Estimates, from a fitted model

For each compound: ML-estimated bulk modulus [GPa]; ML-estimated formation enthalpy [eV/atom]; ML-estimated thermal conductivity [W/(m K)]
Ce9Cu2Re3O25 124, -2.94, 1.8
TmS2 92, -1.92, 2.6
LiCaMg2F7 [Fd-3m, no. 227] 80, -3.85, 3.1
Fe4Ir 173, -0.06, 28
YbPdNi 130, -0.61, 21
Ga0.539Nb2.4Ta0.6Te4 77, -0.56, 1.5
InScZn2 79, -0.43, 49
aluminum vanadate 120, -2.80, 4.4
MgZn4As2O8 79, -1.84, 2.2
W0.6Mo0.4 295, -0.04, 140
Bi4BrN3O4 67, -0.69, 1.4
CrAgS1.9Se0.1 69, -0.65, 0.51
Ba4As24 26.4, -0.39, 1.2
CaBiO(TaO4) 90, -2.64, 1.5
Ca3B4H18 32.9, -0.38, 3.9
SrTi0.92Si0.08O3 173, -3.45, 7.0
Ca3Hg2 33.7, -0.48, 32
F2 4.01, -0.22, 2.3
Be3Al1.97Cr0.03Ge6O18 [P6/mcc] 160, -2.46, 7.7
La2N3 104, -1.25, 3.1
Bi26S10O69 [P-1, no. 2] 61, -1.42, 1.3
BaB2ZnO5 55, -2.70, 2.4
MnDy2O4 146, -3.37, 3.5
Zn0.8Fe0.2Se 60, -0.76, 3.8
SnIn 42.2, -0.03, 48
rubidium copper trifluoride 48.5, -2.39, 2.0
Fe0.58Mg1.42SiO4 136, -2.92, 3.5
Rb0.4K1.6BeO2 46.9, -2.14, 1.7
Ta4MnGeH6O16 117, -2.27, 1.7
Mn0.1Zn0.9OP0.02 139, -1.83, 9
K2CaAg2C3O9 52, -1.72, 1.0
CeS6 21.0, -0.92, 1.5